Surrogate-model predictions

Q: What does ML-predicted r2SCAN+rVV10 give for CaTi2O4(021) (Cmcm) on FeNi3(110) (Pm-3m)?
A: The work of separation is 3.6 J/m².